Output of a DFT surrogate for known or invented materials (not calculations):

With ML-DFT-r2SCAN, we obtain for the (10-1) surface of HfNi2Ag5 (P1) an energy of nitrogen adsorption with the regularized-restored SCAN (r²SCAN) functional of -0.5 eV.
With an ML model of a learned potential, we obtain for amorphous MgSiTaOxNy (Mg:Si:Ta = 46:45:9, O:N = 88:12) a mass density (ρ) of 3.4 g/cc.
Calculations on the CaWO₄(112) (scheelite structure)–Mg(0001) interface with ML-r2SCAN+rVV10 (remark: this method failed a lab check) yield a work of separation of 0.7 J/m^2.
Calculations on V₃Ge(100)/TbHg(110) with ML-r2SCAN+rVV10 (remark: this method failed a lab check) yield a work of separation of 2.8 J/m^2.
Calculations on Pt_Sb in tetragonal Ba₂GeSb₄S₁₀ (#135) with ML-r2SCAN+rVV10 with HSE06 band edges (remark: further charges may be stable) yield a (0/-) level relative to the valence band maximum of 0.5 eV.
Calculations on rhombohedral HfMn₃SrN₅ (#160) with ML-DFT-r2SCAN yield a predicted band-gap energy of 0.0 eV.
With ML-DFT-r2SCAN, we obtain for tetragonal Sr₂Ba₂RbSb₃O (#140) (T = 300 K) a κL (isotopically pure) of 1.3 W m⁻¹ K⁻¹.
Calculations on Sb₂Te₃(0001)/Cu₃Sn(021) with ML-r2SCAN+rVV10 (remark: this method failed a lab check) yield a work of separation of 0.7 J/m^2.